These calculated values have been blurred a little, so none is exact.

For a system consisting of the GaN(10-10) [P63mc]/La2O2Se(01-11) [P-3m1] interface, the approximate r²SCAN+rVV10 with HSE06 band edges barrier height for holes going from GaN to La2O2Se is about -0.21 eV.
If approximate r²SCAN is used for the antimony-vacancy pair (Sb_Ge–V_O) in rutile germanium dioxide (P42/mnm, No. 136), the resulting metastable charge-state transition level (1+/2+) referenced to the VBM is 0.7 eV.
Approximate r²SCAN | the interface between Tl3In and a-HfO2 (remark: a learned potential made the glass) | ideal work of separation with unrelaxed surfaces | about 0.26 J/m2
The barrier height for holes going from MoSeTe to InSe that approximate r²SCAN+rVV10 with HSE06 band edges assigns to InSe/MoSeTe bilayer (remark: this method failed a lab check: barrier for holes) is 1.7 eV.
Approximate PBE0 | the carbon-vacancy pair (C_N–V_N) in h-boron nitride (P63/mmc, No. 194) (remark: C_N–v_N(0) has rearranged away from the named sites; C_N–v_N(-1) has rearranged away from the named sites) | charge-state transition level (1-/0) referenced to the VBM | about 5.1 eV
When the scandium-fluorine pair (Sc_Ga–F_i) in wurtzite gallium nitride (remark: Sc_Ga–F_i can rearrange into a lower defect; F_i can rearrange into a lower defect) is treated with approximate HSE06, the E_bind (neutral defects, > 0 is attractive) is about 0.1 eV.
Within approximate r²SCAN+rVV10 with HSE06 band edges, the barrier height for electrons going from Mo0.75W0.25Te2 to MoTeS for MoTeS/MoxW1−xTe2 (x = 0.75) bilayer comes to about -0.74 eV.
Evaluating the E_mig for 3D diffusion for diffusion of the Ti_In-V_In complex in bixbyite indium oxide (Ia-3, No. 206, q=-2) (remark: The lowest form's or the saddle's largest moves, in the smaller cell and then in HSE06, add up to over 0.8 Å, so HSE06's value is less sure) with approximate HSE06 gives about 2.89 eV.
The approximate HSE06 + SOC prediction for the barrier height for holes going from Ge to In0.5Al0.5As0.125P0.875 of a Ge/In0.5Al0.5As0.125P0.875 heterostructure on Ge(110) is about 0.9 eV.
The predicted barrier height for holes going from ZnPtF6 to PtF4 for the ZnPtF6(01-12) [R-3]/PtF4(100) [Fdd2] interface, using approximate r²SCAN+rVV10 with HSE06 band edges, is about -0.35 eV.
